Surrogate-model predictions

formula, theory, remark, work of separation [J/m²]
hexagonal GaN(11-20) on top of cubic FeS2(100), surrogate r2SCAN+rVV10, -, 2.29
cubic CoAl(111) on top of α-Bi2Ti4O11(201), surrogate r2SCAN+rVV10, this method failed a lab check: work of separation, 1.91
rhombohedral Sb(0001) on top of trigonal Ta2C(01-11), surrogate r2SCAN+rVV10, -, 1.42
P-3m1 CaMg2N2(0001) on R-3m KLuS2(10-11), surrogate r2SCAN+rVV10, -, 0.37
P-3m1 CaCd2As2(0001) on R-3 CaPtF6(01-12), surrogate r2SCAN+rVV10, -, 0.62
R-3m Sb2Te3(0001) on F-43m BAs(111)B, surrogate r2SCAN+rVV10, -, 0.32
cubic Nb3Sn(111) on top of tetragonal TiGa3(001), surrogate r2SCAN+rVV10, -, 3.29
Pa-3 PdAs2(100) on Imma BaPbO3(121), surrogate r2SCAN+rVV10, this method failed a lab check: work of separation, 1.48